These calculated values have been blurred a little, so none is exact

Within approximate HSE06 hybrid DFT, an indium-on-hafnium substitution neighboring a niobium-on-hafnium substitution in monoclinic HfO2 in P21/c, monoclinic is found to have a complex binding energy for (In_Hf–Nb_Hf)^{0} formed from In_Hf^{-} + Nb_Hf^{+} (energy cost of separating the pair) of 0.56 eV.